I4/mcm BaTe2 (112) on a C2/m PaOBr3 (10-1) substrate was studied in ML-r²SCAN+rVV10 with HSE06 band edges, where its ΔEv (BaTe2 relative to PaOBr3) equals 2.48 eV.